Neural-network predictions for possibly hypothetical materials:

ML-r2SCAN predicts that RbP2IO8 (C2/m) has an electron effective mass of 1.2 electron masses.
ML-r2SCAN gives a (001) slab of orthorhombic Sc3CsO5 (Amm2) (from the bulk band edges) an ionization energy of 2.8 eV.
ML-HSE06 predicts that a La antisite on the Cu site (La_Cu) in tetragonal CuLa5Si2SeO9 (P4/nmm) (remark: further charges may be stable) has a transition level above valence band (+1/0) of 1.7 eV.
ML-r2SCAN with HSE06's shift predicts that amorphous Ge30P31Se39 (remark: a learned potential made the glass; this method failed a lab check) has an estimated Tauc gap of 1.1 eV.
ML-HSEsol predicts that ZrMg16Sn7Ge8As32 (P-4) has a formation energy of -0.4 eV per atom.
ML-r2SCAN+rVV10 with HSE06 band edges gives the sodium(110)–scandium oxide (110) interface an electron barrier of 1.2 eV.
ML-r2SCAN gives amorphous Se66Sr34 oxide (remark: a learned potential made the glass) a static dielectric constant of 9.
ML-r2SCAN+U predicts that rhombohedral NbNi3O6 (R-3m) has a bulk modulus of 160 GPa.